{"formula": "a-Ge9S40Te45Se6", "xc": "ML-r2SCAN+rVV10", "remark": "a learned potential made the glass", "material density [g/cm^3]": 4.32}
{"formula": "amorphous La46Cu26Zr15Ta13 oxide", "xc": "ML-r2SCAN+rVV10", "remark": "a learned potential made the glass", "material density [g/cm^3]": 6.45}